Estimated by a model fitted to DFT

Task: estimate the estimated HSE06 result for Au on Ge's site next to Bi on Ge's site in alpha-Ge.
Answer: fixed-charge binding energy for Au_Ge(-1) + Bi_Ge(+1) → Au_Ge–Bi_Ge(0) 0.57 eV

Task: estimate the ML-estimated HSE06 result for Ge in place of one Zn atom next to Sn in place of one In atom in InGaZnO4 (P2/m) (an ordered alloy).
Answer: reaction energy gain for Ge_Zn(+2) + Sn_In(+1) → Ge_Zn–Sn_In(+3) -0.66 eV